formula, space group, case, theory, remark, result
"Al0.1875Ga0.8125As0.875P0.125/GaP interface, pseudomorphic on GaAs(001)", -, -, ML-HSE06 + spin-orbit coupling, this method failed a lab check, conduction band lineup (second layer measured from the first layer) -0.2 eV
KCu2NbSe4, "Ama2, no. 40", "F replacing Se, at the defect's most favorable μ limit", ML-r²SCAN+rVV10 with HSE06 band edges, further charges may be stable, E_form (EF at midgap) 1.6 eV